Approximate values from a learned model

At the ML-r2SCAN level, the (001) face of MnAu3(IO3)6 [P-1] shows an ionization potential of 5.37 eV.
According to ML-HSE06, BaYON [P-31m] has an estimated band gap of 1.68 eV.
According to ML-r2SCAN0, Rb4Hg3F10 [C2/m] has a static dielectric constant of 8.9.
At the ML model of a learned potential level, a-Ga0.32Al0.3Sr0.2Ta0.18O1.58 shows a density of 4.73 g/cm³.
At the ML-r2SCAN with hybrid band edges level, a-Ge0.6La0.4O1.1N0.47/4H-SiC (remark: a learned potential made the glass; this method failed a lab check) shows an electron barrier of 0.17 eV.
At the ML-r2SCAN+U level, NaTbP4O12 [P21/c] shows a mean electron effective mass of 0.53 electron masses.
According to ML-r2SCAN+rVV10, CaTe [Fm-3m] (remark: without LO-TO splitting) has a highest zone-center phonon frequency of 163 cm⁻¹.
According to ML-r2SCAN, the (01-15) face of Ca3SnO4 [R-3m] has a surface energy of 0.58 J/m².